compound	functional	remark	result
junction between AlP and AlGaP (Al fraction 0.6875) (substrate: GaAs(001))	ML-HSE06 + spin-orbit coupling	this method failed a lab check	valence band lineup (AlP measured from Al0.6875Ga0.3125P) -0.20 eV
junction between InAlAs (In fraction 0.1875) and InAlP (In fraction 0.875) (substrate: GaAs(001))	ML-HSE06 + spin-orbit coupling	this method failed a lab check	valence band lineup (In0.1875Al0.8125As measured from In0.875Al0.125P) 0.06 eV
Si0.75Ge0.25/Si0.1875Ge0.8125 on Ge(110)	ML-HSE06 + spin-orbit coupling	this method failed a lab check	valence band lineup (Si0.75Ge0.25 measured from Si0.1875Ge0.8125) -0.32 eV
junction between AlAsP (P fraction 0.125) and GaSb (substrate: GaSb(001))	ML-HSE06 + spin-orbit coupling	this method failed a lab check	valence band lineup (AlAs0.875P0.125 measured from GaSb) -0.85 eV
junction between CdSSe (Se fraction 0.1875) and Hg0.25Mg0.75S0.9375Te0.0625 (substrate: In0.5Al0.5As(001))	ML-HSE06 + spin-orbit coupling	this method failed a lab check	valence band lineup (CdS0.8125Se0.1875 measured from Hg0.25Mg0.75S0.9375Te0.0625) 0.05 eV
AlAs/In0.0625Ga0.9375P0.6875Sb0.3125 on MgS0.625Te0.375(110)	ML-HSE06 + spin-orbit coupling	this method failed a lab check	valence band lineup (AlAs measured from In0.0625Ga0.9375P0.6875Sb0.3125) -0.69 eV
In0.1875Ga0.8125As/In0.8125Al0.1875P on In0.6875Ga0.3125P(110)	ML-HSE06 + spin-orbit coupling	this method failed a lab check	valence band lineup (In0.1875Ga0.8125As measured from In0.8125Al0.1875P) 0.52 eV
junction between In0.125Ga0.875As0.9375P0.0625 and In0.125Al0.4375Ga0.4375As (substrate: GaAs(001))	ML-HSE06 + spin-orbit coupling	this method failed a lab check	valence band lineup (In0.125Ga0.875As0.9375P0.0625 measured from In0.125Al0.4375Ga0.4375As) 0.21 eV
AlAs0.5P0.5/Sn on In0.5625Ga0.4375P(001)	ML-HSE06 + spin-orbit coupling	this method failed a lab check	valence band lineup (AlAs0.5P0.5 measured from Sn) -1.43 eV
junction between InAs and In0.4375Al0.5Ga0.0625As (substrate: AlSb(001))	ML-HSE06 + spin-orbit coupling	this method failed a lab check	valence band lineup (InAs measured from In0.4375Al0.5Ga0.0625As) 0.06 eV
junction between AlGaN (Al fraction 0.625) and In0.1875Al0.375Ga0.4375N (substrate: Al0.1875Ga0.8125N(0001))	ML-HSE06 + spin-orbit coupling	this method failed a lab check	valence band lineup (Al0.625Ga0.375N measured from In0.1875Al0.375Ga0.4375N) -0.37 eV
junction between InGaP (In fraction 0.3125) and AlAsP (P fraction 0.5) (substrate: GaAs(001))	ML-HSE06 + spin-orbit coupling	this method failed a lab check	valence band lineup (In0.3125Ga0.6875P measured from AlAs0.5P0.5) 0.32 eV